Surrogate-model predictions

ML-HSE06 predicts that the Be_Sr-P_Ti pair in tetragonal SrTiO3 has a charge-conserving binding energy for Be_Sr(+1) + P_Ti(+1) + h⁺ → Be_Sr–P_Ti(+3) of 0.37 eV.

estimated r2SCAN predicts that interstitial Br in charge state 0 in C (diamond-cubic) has a long-range migration barrier of 3.3 eV.

surrogate HSE06 predicts that As substituting for O immediately neighbouring interstitial H in monoclinic Ga2O3 (remark: shallow levels aren't counted) has a thermodynamic +2/0 level above the valence band of 2.02 eV.

ML-HSE06 gives a C atom at an interstitial site beside As in place of one C atom in zinc-blende SiC a fixed-charge binding energy (q = 0) of 0.54 eV.